Estimated by a model fitted to DFT

β-Si3N4, complex of Ga in place of one Si atom and a vacant Si site; ML-predicted HSE06 (remark: shallow levels aren't counted); ε(-1/-2) above the valence band maximum: 1.7 eV
monoclinic HfO2, P_Hf-Sc_Hf pair; ML-estimated HSE06 (remark: shallow levels aren't counted); transition level above valence band (+2/+1): 0.31 eV
diamond cubic Si, Mn_i defect next to Cl at an interstitial site; ML-HSE06 (remark: shallow levels aren't counted); transition level above valence band (+2/+1): 0.51 eV
zircon-type HfSiO4, Sb at a site normally held by Hf and B on the Si sublattice side by side; ML-estimated HSE06 (remark: shallow levels aren't counted); location of ε(+2/+1) above the valence band edge: 0.17 eV
3C-SiC (F-43m), Au on C's site next to Ge on C's site; ML-predicted HSE06 (remark: shallow levels aren't counted); +1/0 level, VBM-referenced: 0.92 eV
h-BN (P63/mmc), B occupying one N site with a single Re atom replacing B as its nearest neighbour; surrogate HSE06 (remark: shallow levels aren't counted); transition level above valence band (0/-1): 4.23 eV
bulk 2H-WSe2, single P atom replacing Se as a nearest neighbour of a single N atom replacing Se; ML-predicted HSE06 (remark: shallow levels aren't counted); transition level for +1/0 relative to the VBM: 0.07 eV
bulk 2H-WS2, one Ge atom in place of a host W atom and Sn at a site normally held by W side by side; ML-HSE06 (remark: shallow levels aren't counted); location of ε(-1/-2) above the valence band edge: 0.52 eV
HfZrO4 (Pc), nearest-neighbor pair of an extra, interstitial K atom and a Sc_Hf substitution, an ordered alloy; ML-HSE06 (remark: shallow levels aren't counted); ε(0/-2) above the valence band maximum: 5.49 eV
rock-salt MgO, nearest-neighbour configuration of Na occupying one Mg site and one Be atom in place of a host Mg atom; surrogate HSE06 (remark: shallow levels aren't counted); location of ε(0/-1) above the valence band edge: 0.97 eV
rutile SnO2 (P42/mnm), complex of a missing O atom and a Li interstitial; estimated HSE06 (remark: shallow levels aren't counted); transition level for +3/+1 relative to the VBM: 1.97 eV
α-quartz SiO2 (P3221), Ga occupying one Si site and one Y atom in place of a host Si atom side by side; surrogate HSE06 (remark: shallow levels aren't counted); transition level above valence band (-1/-2): 3.7 eV